Surrogate-model predictions

Q: What does surrogate r2SCAN+rVV10 give for Fm-3m Ir2P(100) covered by Pnma SrNbO3(010)?
A: The work of separation (WoS) is 4.04 J m-2.

Q: What does surrogate r2SCAN+rVV10 give for RuAl(110) on fluorite-type BaF2(110) (remark: this method failed a lab check: a work of adhesion's change between two substrates)?
A: The interfacial cleavage energy is 0.41 J m-2.